Estimates from a network trained on simulations:

crystal  space group  functional  bulk modulus B_0 [GPa]
tetragonal Na3In2PF14  I4/mmm, #139  ML-r2SCAN  46.1
AlMo2(BO3)3  P-1  ML-r2SCAN+U  202
Y14TiIn6Co2  P63mc  ML-r2SCAN  58
tetragonal Ti4CrAu3Ga8  P4/mmm, #123  ML-PBEsol  136